However they are worded, all statements below give machine-learned estimates of the named method's results, not calculations or measurements. Some random noise has been added.

The ML-r2SCAN functional places the interfacial work of separation (both surfaces relaxed, impurity retained by the one that binds it more strongly) for the Mo(110)-on-antifluorite-structured Na2O(111) interface carrying an amount of N equivalent to 1/4 ML (remark: not checked against measurements) at 0.36 J/m^2.
Here the relaxed work of separation for TiN(001) on FeB-structured HfSi(111) with a sheet density of 5.2e14 N atoms per cm² between them (remark: not checked against measurements) is given by ML-r2SCAN as 1.0 J/m^2.
Density functional theory with ML-r²SCAN+rVV10 puts the relaxed work of separation (cost per unit area of detaching the film, with the impurity on the more favourable face) for RuAl(110)/HfO2(210) (polar orthorhombic hafnia type) with 12.3 atoms/nm² of O between film and substrate (remark: this method failed a lab check: a work of adhesion's change between two substrates) at 2.2 J/m^2.
If ML-r2SCAN is used for a layer of Ag(111) on a substrate of rhenium diboride-structured ReB2(11-20) with 9.4e14 B atoms per square centimetre sandwiched between them (remark: not checked against measurements), the resulting relaxed work of adhesion is 1.3 J/m^2.
Within ML-r2SCAN, the relaxed separation work (lower of the values for leaving the impurity on the film or on the substrate) for the Rh(001)/monazite-structured LaPO4(010) boundary decorated with Mn at 2.3 atoms per nm² (remark: not checked against measurements) comes to 0.58 J/m^2.
